Surrogate-model predictions

monoclinic hafnium dioxide (P21/c), silicon-copper pair (SiO–CuHf)
functional: ML-estimated DFT-HSE06
Eb (Cu(Hf) (q = -3) + Si(O) (q = -2) ⇌ (Cu(Hf)-Si(O)) (q = -5), isolated defects minus complex): -0.1 eV